Estimated by a model fitted to DFT

formula	functional	remark	work of separation [J/m²]
P4/mbm Nb3B2(111) on P42/mnm Ti2N(210)	ML-predicted r2SCAN+rVV10	-	4.7
MoP(0001)/orthorhombic BaTiO3(100) interface	ML-predicted r2SCAN+rVV10	this method failed a lab check: work of separation	3.2
CuTe(001)/Cu6Sn5(110) interface	ML-predicted r2SCAN+rVV10	-	0.64
LuPd(100)/PtTe2(0001) interface	ML-predicted r2SCAN+rVV10	-	2.23
HfB2(0001)/CaTe(100) interface	ML-predicted r2SCAN+rVV10	this method failed a lab check: work of separation	1.52
Ru(10-11)/Co2MnGa(100) interface	ML-predicted r2SCAN+rVV10	-	5.66
Ta2N(0001)/InSb(111)A interface	ML-predicted r2SCAN+rVV10	this method failed a lab check: work of separation	2.95
TiAl(101)/K3As(0001) interface	ML-predicted r2SCAN+rVV10	this method failed a lab check: work of separation	0.81
VRh3(110)/bcc W(110) interface	ML-predicted r2SCAN+rVV10	-	5.23
Sr(10-11)/MgAl2C2(10-11) interface	ML-predicted r2SCAN+rVV10	this method failed a lab check: work of separation	0.98
Pbcn Mo2C(010) on Fm-3m Cs2GeF6(111)	ML-predicted r2SCAN+rVV10	this method failed a lab check: work of separation	0.54
Cu2HgGeS4(001)/In2S3(001) interface	ML-predicted r2SCAN+rVV10	-	0.61
Fe(110) on Pd2Si(0001) (Fe2P structure)	ML-predicted r2SCAN+rVV10	this method has passed no lab check, and failed one on pairs that react	3.45
Pm-3m LuPd(100) on Fd-3m NdMg2(110)	ML-predicted r2SCAN+rVV10	-	2.46
P63/mmc Ru(0001) on I4/mcm Pt3Ge(112)	ML-predicted r2SCAN+rVV10	-	3.91
ZrGeTe4(010)/CuInSe2(110) interface	ML-predicted r2SCAN+rVV10	-	0.3
P42/nmc ZrO2(100) on Pbcn Rh2O3(001)	ML-predicted r2SCAN+rVV10	-	2.12
Li(110) in contact with X1 oxyorthosilicate-type La2SiO5(100)	ML-predicted r2SCAN+rVV10	this method failed a lab check: a work of adhesion's change between two substrates	1.04
P63/mmc Tl(10-10) on P63/mmc Al5C3N(0001)	ML-predicted r2SCAN+rVV10	this method failed a lab check: work of separation	0.58
R-3m PdCoO2(0001) on Pnma LaBO3(100)	ML-predicted r2SCAN+rVV10	this method failed a lab check: work of separation	1.84
TiAl(001)/SrMg2Sb2(0001) interface	ML-predicted r2SCAN+rVV10	this method failed a lab check: work of separation	2.03
Ni(111) in contact with valentinite-type Sb2O3(100)	ML-predicted r2SCAN+rVV10	this method failed a lab check: a work of adhesion's change between two substrates	0.76
Co2AlSi2(0001)/Nb3Sn(111) interface	ML-predicted r2SCAN+rVV10	-	3.76
bcc W(100)/tetragonal ZrO2(001) interface	ML-predicted r2SCAN+rVV10	this method failed a lab check: work of separation	2.77